Estimated by a model fitted to DFT

Within ML-r2SCAN+rVV10, the KCl (110) (rock salt structure)–Na (110) interface (remark: this method failed a lab check: a work of adhesion's change between two substrates) is found to have a work of separation (WoS) of 0.29 J/m^2.
a film of B2 HoMg (100) on hexagonal La (0001) was studied in ML-r2SCAN+rVV10, where its work of interfacial separation equals 1.84 J/m^2.
Within ML-r2SCAN+rVV10, Pm-3m NbRh3(100) on F-43m AlAs(100) (remark: this method failed a lab check: work of separation) is found to have a work of interfacial separation of 3.56 J/m^2.
the ZrO2 (−111) (baddeleyite structure)–Rh (001) interface was studied in ML-r2SCAN+rVV10 (remark: this method failed a lab check: a work of adhesion's change between two substrates), where its work of separation (WoS) equals 1.64 J/m^2.
Pm-3m FeCo(110) on R-3 BaSnF6(11-20) was studied in ML-r2SCAN+rVV10 (remark: this method failed a lab check: work of separation), where its work of interfacial separation equals 0.53 J/m^2.
Within ML-r2SCAN+rVV10, P63/mmc Ru(10-11) on C2/m TaTe2(20-1) is found to have a work of interfacial separation of 1.95 J/m^2.
Within ML-r2SCAN+rVV10, a film of cubic LuS (100) on tetragonal SrGa4 (112) is found to have a work of interfacial separation of 1.21 J/m^2.
R-3 BaSnF6(01-12) on Fm-3m YN(100) was studied in ML-r2SCAN+rVV10, where its work of interfacial separation equals 0.7 J/m^2.